HfFe₂Sr₃S₉ [Pna2₁] by ML-r2SCAN+U → log moment slope with log volume 0.30
AgCu₄Th [Aea2] by ML-r²SCAN → log moment slope with log volume 1.58
BiV₃As [P2₁/m] by ML-r²SCAN → log moment slope with log volume 2.23
CdCrS [P2₁3] by ML-r²SCAN → log moment slope with log volume 0.51
YCoMo2O8 [P2] by ML-r2SCAN+U → log moment slope with log volume 0.09
Sc2FePt5B2 [P4/mbm] by ML-r²SCAN → log moment slope with log volume 0.43
NiC₂O₅ [Pnma] by ML-r2SCAN+U → log moment slope with log volume -0.03
Ti2CoZn2 [I4/mmm] by ML-r²SCAN → log moment slope with log volume 1.64